| Formula | Symmetry | Theory | Estimated E_gap [eV] |
|---|---|---|---|
| CoNa2O7P2 | C2/c | ML-HSE06 | 5.04 |
| Eu2Mo2O7 | R-3m | ML-HSE06 | 0.00 |
| Tl5Ta2Nb3O10F10 | Cm | an ML model of an optimally tuned hybrid with spin-orbit coupling | 4.42 |
| Ce2O10UY2 | R-3m | ML-HSE06 | 3.05 |
| CeF8Rb2 | C2/m | ML-HSE06 | 3.81 |
| Ta2Bi12SbIrO28 | P1 | ML-HSE06 | 1.77 |
| BiFPbSe2 | P4/nmm | ML-HSE06 | 1.01 |
| BaS5 | C2 | ML-HSE06 | 2.35 |